Machine-learning estimates, not calculations

Calculations on the Sb_Si-C_i complex in β-Si3N4 with ML-predicted HSE06 (remark: shallow levels aren't counted) yield a transition level below conduction band (+3/+2) of 5.65 eV.
With ML-estimated HSE06, we obtain for Mg at a site normally held by Hf paired with a single Li atom replacing Hf at nearest-neighbour distance in monoclinic HfO2 (remark: shallow levels aren't counted) a ε(-3/-5) measured down from the conduction band edge of 3.2 eV.
Calculations on Br atom at an interstitial site, q = -1 in GaSb (zinc-blende) with estimated r2SCAN yield a migration energy of 1.03 eV.
Calculations on I migration by the vacancy mechanism in Ni in Fm-3m (fcc, on Ni's site, paired with a vacancy of Ni) with surrogate r2SCAN yield a migration barrier of 1.35 eV.